Neural-network predictions (not calculations):

With ML-r2SCAN, we obtain for the tetragonal Ag₅B₃(301) surface [I4/mcm, No. 140] a work function of 4.54 eV.
With ML-r2SCAN, we obtain for LaAsTe3 [Pna21] a shear modulus of 17.2 GPa.
Calculations on amorphous Te81Ta19 oxide with ML-r²SCAN+rVV10 (remark: a learned potential made the glass) yield a Young's modulus of 54 GPa.
With ML-r2SCAN, we obtain for triclinic C₉H₇IN₂O [P1̄, No. 2] an electronic permittivity of 3.28.
With ML-r²SCAN+rVV10 with HSE06 band edges, we obtain for P63/mmc ScAl3C3(0001) on P63/mmc BN(0001) a valence offset (film less substrate) of 4.76 eV.
Calculations on orthorhombic Ba₂MgAs₂ [Cmc2₁, No. 36] (evaluated at temperature T = 300 K) with ML-r²SCAN+rVV10 yield an isotopically pure lattice thermal conductivity of 2.21 W/(m K).
Calculations on Mo5Rh6Pd [Immm] with ML-r2SCAN yield a resistivity at 300 K of 30.0 μΩ cm.
With ML-r2SCAN, we obtain for a CoLu electrode on amorphous ZrO₂ (remark: a learned potential made the glass) a unrelaxed work of separation of 3.75 J/m².
Calculations on Li2CaSiO4 [I-42m] with ML-HSE06 yield a predicted band gap of 7.20 eV.
With ML-r2SCAN, we obtain for a neutral missing Pd atom in cubic BaIn₈SnPd₁₃ [F4̄3m, No. 216] (μ_Pd at the Pd-rich limit) a formation energy of 0.52 eV.
With ML-r²SCAN+rVV10, we obtain for C15H26O3Zn [P1] a hole mass of 10.5 m_e.
Calculations on tetragonal InPd₇Rh₂Pb₃Au₅ [I4/mmm, No. 139] with ML-r2SCAN yield a plasma frequency of 3.73 eV.
Calculations on orthorhombic LaSbTe₃ [Pnma, No. 62] with ML-r2SCAN yield an electronic permittivity of 16.1.
Calculations on triclinic BaIn₂Ti₃O₁₀ [P1, No. 1] with ML-HSE06 yield an electronic permittivity of 4.52.
With ML-r²SCAN+rVV10 with HSE06 band edges, we obtain for a rhombohedral Ga₂O₃ (011̄2)/cubic ZnSe (100) stack a valence offset (film less substrate) of -2.42 eV.
With ML-r²SCAN with HSE06's shift, we obtain for a-Ge₃₂Te₅₃Se₁₅ (remark: a learned potential made the glass; this method failed a lab check) a predicted Tauc gap of 0.61 eV.